Machine-learning estimates for possibly hypothetical materials (not simulated directly)

We ran ML-DFT (r2SCAN) on Al2IF5 in P4/mbm, tetragonal and found that its E_coh is 4.85 eV per atom.
We ran ML-DFT (r2SCAN) on Mo4Fe3Si5 in Amm2, orthorhombic and found that its intensity reflection coefficient at 633 nm is 53.3 %.